{"compound": "amorphous Hf62In38 oxynitride with 50% N", "method": "ML-DFT (r2SCAN)", "remark": "a learned potential made the glass", "static dielectric constant": 23.6}